Neural-network predictions for known or invented materials.

formula & functional & interface energy per unit area [J/m²] \\
\hline
film of MgGa$_{2}$ on cadmium sulfide (0001) & ML-r²SCAN & -0.5 \\
film of titanium silicon carbide on 3C-SiC(001) & ML-r²SCAN & 0.9 \\
film of PdCu on InAlP$_{2}$(001) & ML-r²SCAN & -0.1 \\
film of Zr$_{3}$Cu$_{4}$Si$_{2}$ on H-terminated diamond(001) & ML-r²SCAN & 2.0 \\
film of Zr$_{3}$In on gallium nitride (0001) & ML-r²SCAN & -1.9 \\
film of HfGa$_{3}$ on zinc selenide (110) & ML-r²SCAN & 0.8 \\
Ta2Ni on diamond(111) & ML-r²SCAN & 3.1 \\
Zn on AlGaAs2(110) & ML-r²SCAN & 0.7 \\
Ta3Sb on β-Ga2O3(-201) & ML-r²SCAN & -1.4 \\
LaC2 on InGaP2(110) & ML-r²SCAN & -0.5 \\
film of HfOs on aluminum arsenide (001) & ML-r²SCAN & 1.3 \\
film of tungsten carbide on O-terminated diamond(001) & ML-r²SCAN & -0.2 \\
film of NbPtSi on InGaAs$_{2}$(110) & ML-r²SCAN & 1.2 \\
film of diiron boride on 6H-SiC(0001) & ML-r²SCAN & 3.4 \\
HfRu on Si(111), with segregated Pt & ML-r²SCAN & 0.4 \\
film of dizirconium silicide on aluminum phosphide (001) & ML-r²SCAN & 0.5 \\
film of vanadium diboride on silicon(110) & ML-r²SCAN & 1.4 \\
film of Sc$_{5}$Si$_{3}$ on indium phosphide (110) & ML-r²SCAN & -0.8 \\
film of tantalum disulfide on 3C-SiC(110) & ML-r²SCAN & 1.6 \\
LaCu2 on InAlP2(001) & ML-r²SCAN & -1.4 \\
film of MgRh on β-Ga$_{2}$O$_{3}$(001) & ML-r²SCAN & -0.7 \\
film of lanthanum monosilicide on beryllium telluride (110) & ML-r²SCAN & -0.9 \\
film of LaPt$_{2}$ on diamond(001) & ML-r²SCAN & 4.3 \\
film of ZrNi$_{2}$Si$_{2}$ on silicon(001), with Mg segregated at the interface & ML-r²SCAN & 1.2 \\